Estimates, from a fitted model

# ML-estimated optical refractive index; ML-estimated Debye temperature θ_D [K]; ML-estimated highest phonon frequency [cm-1]
SrFe2(SiO4)2 is 1.8, 475, 1062
Cd0.986Te0.755Sb0.1554As0.1036 is 3.1, 167, 185
Rb3Ge5H2InO14 is 1.6, 328, 1456
Fm-3m (NF4)2MnCl6 is 1.7, 169, 1413
Pnma BaMnSiO4 is 1.7, 399, 1002
CsAgC2N2 is 1.5, 133, 2221
K2Na2Sm1.2Y2.8Nb2O13 is 1.9, 421, 790
BeSi2(AlO4)2 is 1.6, 771, 1150
Pm-3m RbCuF3 is 1.6, 318, 451
RbGdF4 is 1.4, 280, 391
Sc2GaCl9 is 1.8, 212, 399
SnO1.9Au0.1 is 2.1, 464, 792
Ba4NaSbO7 is 1.9, 315, 630
P3121 ScAsO4 is 1.9, 539, 927
Pm-3m NH4CaCl3 is 1.6, 300, 2219
TbSb2ClSe4 is 3.6, 198, 232
Cu3BiSe0.4Mo1.6O8I is 2.4, 235, 884
MgCa2Na4P2O10 is 1.6, 542, 1067
RbLi2(OK)3 is 1.7, 298, 503
Sr7P6SO24 is 1.6, 444, 1197
ScSbF6 is 1.6, 257, 614
Lu0.31Dy0.69VO4 is 2.0, 410, 900
LiBi2AuO5 is 2.4, 243, 657
LuInRe2O10 is 1.9, 234, 1040